Machine-learning estimates, not calculations

β-Ga2O3, As on O's site next to As on O's site / ML-HSE06 / binding energy (positive if they attract) (between neutral defects) 1.96 eV
monoclinic HfO2, As_O-Zr_Hf pair / estimated HSE06 / complex binding energy, As_O(+7) + Zr_Hf(0) → As_O–Zr_Hf(+7) 0.06 eV
α-quartz SiO2, K_i defect and O at an interstitial site on neighbouring sites / estimated HSE06 / neutral binding energy 5.04 eV
wurtzite ZnO, one Ni atom in place of a host Zn atom immediately neighbouring In on the Zn sublattice / estimated HSE06 / binding energy of the +1 complex -0.03 eV
alpha-SnO in P4/nmm, F substituting for O and Zn substituting for Sn side by side / estimated HSE06 / binding energy at E_F = the conduction band's bottom 0.69 eV
4H-SiC in P63mc, nearest-neighbor pair of Sn replacing a C atom and Ag at a Si site / ML-predicted HSE06 / defect-pair binding energy for Ag_Si(-2) + Sn_C(0) → Ag_Si–Sn_C(-2) 0.84 eV
wurtzite GaN in P63mc, single Re atom replacing Ga and Al occupying one Ga site on neighbouring sites / ML-estimated HSE06 / energy gain upon Al_Ga(0) + Re_Ga(+1) → Al_Ga–Re_Ga(+1) 0.01 eV
diamond cubic Si, extra, interstitial Mn atom beside a Cu_i interstitial / ML-estimated HSE06 / E_B (neutral) 0.87 eV
zinc-blende InP in F-43m, Mg_In substitution beside aluminum replacing an indium atom / ML-estimated HSE06 / complex binding energy, Al_In(0) + Mg_In(-1) → Al_In–Mg_In(-1) -0.01 eV
bixbyite In2O3, Si on the In site beside Be on the In site / ML-predicted HSE06 / binding energy (positive if they attract) (Be_In(0) + Si_In(+1) → Be_In–Si_In(+1)) 0.72 eV
α-quartz GeO2 in P3121, Si at a site normally held by Ge adjacent to Nb occupying one Ge site / ML-estimated HSE06 / pair binding energy at total charge 0 0.1 eV
zinc-blende BN, Se_N-O_i pair / ML-HSE06 / neutral-state association energy 2.25 eV
CaF2 in Fm-3m, Al at a Ca site paired with the Ca vacancy / estimated HSE06 / binding energy of the pair in charge state -3 -0.32 eV
HfZrO4 in Pc, Sc_Hf-Si_Zr pair, an ordered alloy / surrogate HSE06 / binding energy (Fermi level at mid-gap) 0.2 eV
α-Al2O3, first-neighbour pair formed by Y on the Al sublattice and Ba on the Al sublattice / ML-predicted HSE06 / neutral complex dissociation energy 0.41 eV
zinc-blende GaAs, Ga atom occupying an As site beside Cl substituting for As / surrogate HSE06 / fixed-charge binding energy for Cl_As(+2) + Ga_As(-2) → Cl_As–Ga_As(0) 1.23 eV
HfSiO4 in I41/amd, complex of substitutional Ge on the Hf sublattice and a V_O vacancy / estimated HSE06 / Fermi-level-dependent binding energy at the conduction band's bottom -1.23 eV
bulk 2H-MoS2, complex of one Na atom in an interstitial position and the Lu-on-Mo substitution at nearest-neighbour separation / surrogate HSE06 / E_B (neutral) 1.82 eV
rutile TiO2 in P42/mnm, La_Ti substitutional defect immediately neighbouring Mo on the Ti sublattice / ML-HSE06 / energy released by the reaction La_Ti(0) + Mo_Ti(+2) → La_Ti–Mo_Ti(+2) 0.09 eV
rhombohedral LaAlO3 in R-3c, As at an O site next to Zr replacing a La atom / estimated HSE06 / binding energy evaluated at the conduction band's bottom 0.66 eV
rutile SnO2, Sn interstitial paired with substitutional Ni on the Sn site at nearest-neighbour distance / estimated HSE06 / energy released by the reaction Ni_Sn(-2) + Sn_i(+4) → Ni_Sn–Sn_i(+2) 4.5 eV
zinc-blende GaP, nearest-neighbor pair of a manganese interstitial and chlorine at a phosphorus site / ML-predicted HSE06 / complex binding energy, Cl_P(+2) + Mn_i(0) → Cl_P–Mn_i(+2) 0.3 eV
zinc-blende AlAs, one Zr atom in place of a host Al atom immediately neighbouring the Cu interstitial / ML-estimated HSE06 / binding energy of the complex formed via Zr_Al(0) + Cu_i(+1) → Zr_Al–Cu_i(+1) 0.34 eV
diamond-cubic Ge, complex of the Ga-on-Ge substitution and interstitial N at nearest-neighbour separation / surrogate HSE06 / binding energy for Ga_Ge(-1) + N_i(0) → Ga_Ge–N_i(-1) 0.32 eV